A machine-learned model estimated all of the following values to approximate the stated functional; they are not calculations or measurements. Some random noise has been added.

For a system consisting of the V_Be defect and the Br-on-O substitution in adjacent positions in the BeO (P63mc) lattice, the ML-estimated HSE06 neutral-pair binding energy is about 8.9 eV.
As for La on the Zn sublattice in the first coordination shell of a single F interstitial in ZnSe (F-43m) (remark: all defects neutral), the defect-defect binding energy with ML-estimated HSE06 comes out at 3.3 eV.
At the ML-estimated HSE06 level, the neutral-pair binding energy (positive when the pair is more stable than its separate neutral parts) for a single Li interstitial in the first coordination shell of an interstitial Ag atom in GaSb (F-43m) is about 0.9 eV.
For bulk 2H-WS2 containing Sb occupying one S site and the Mg_W substitutional defect as nearest neighbours, the binding energy (separated minus paired, all defects neutral) expected from ML-estimated HSE06 is 0.5 eV.
The ML-estimated HSE06 functional places the neutral-pair binding energy (positive when the pair is more stable than its separate neutral parts) for substitutional Mg on the Ga site as a nearest neighbour of an extra Mn atom between lattice sites in InGaAs2 at about 1.25 eV.
Using ML-estimated HSE06, we find that the pair binding energy (energy of the isolated neutral defects minus that of the neutral pair) for the Cl-on-O substitution with the Ti_i defect as its nearest neighbour in LaAlO3 (R-3c) is about -0.1 eV.
In ML-estimated HSE06, the neutral binding energy (referenced to the two isolated neutral defects, positive if pairing is favoured) associated with a complex of a single vanadium interstitial and a single C interstitial at nearest-neighbour separation in hafnon, HfSiO4 is about 4.2 eV.
The value we adopt for the ML-estimated HSE06 pair binding energy (energy of the isolated neutral defects minus that of the neutral pair) of the 1NN complex of a single As atom replacing C with the Au interstitial in diamond is about 2.46 eV.
Result for the first-neighbour pair formed by an extra O atom between lattice sites and As at a site normally held by Sb in GaSb (F-43m), ML-estimated HSE06 level, neutral binding energy (referenced to the two isolated neutral defects, positive if pairing is favoured): about 0.3 eV.
ML-estimated HSE06 | cubic BN containing the Al interstitial and substitutional Pt on the B site as nearest neighbours | binding energy (energy released when two neutral defects form a neutral pair) | 1.36 eV
In the case of a pair of adjacent defects in InGaZnO4 (P2/m) comprising Co at an interstitial site and one Hf atom in place of a host Ga atom, the neutral-state binding energy from ML-estimated HSE06 is 0.0 eV.
What does ML-estimated HSE06 give for the pair binding energy of the Ag_i defect as a nearest neighbour of one Nb atom in an interstitial position in TiO2 (I41/amd) (remark: all defects neutral)? 0.28 eV.
Note on the C-on-O substitution directly beside an extra Cu atom between lattice sites in monoclinic ZrO2: neutral complex binding energy with ML-estimated HSE06 is 4.0 eV.
Turning to the nearest-neighbour pair of N occupying one F site and the V_F defect in fluorite CaF2 (remark: all defects neutral), the ML-estimated HSE06 pair binding energy amounts to 2.72 eV.
In this work, the pair binding energy (neutral charge states, negative if unbound) for the first-neighbour pair formed by one O atom in an interstitial position and Ti at an interstitial site in In0.5Ga0.5As, with In and Ga in alternate (001) planes (the real alloy is mostly random) at the ML-estimated HSE06 level is 1.8 eV.
With exchange and correlation described by ML-estimated HSE06, the neutral-pair binding energy (positive when the pair is more stable than its separate neutral parts) for Fe at an interstitial site paired with an interstitial Pd atom at nearest-neighbour distance in zinc-blende ZnS is 1.14 eV.
Question: For the first-neighbour pair formed by substitutional vanadium on the Zn site and an interstitial Ta atom in ZnO (P63mc), what is the neutral-pair binding energy in ML-estimated HSE06? Answer: 0.2 eV.
The ML-estimated HSE06 prediction for the neutral-pair binding energy of the As_O substitutional defect with the Co interstitial as its nearest neighbour in α-Al2O3 is 5.8 eV.
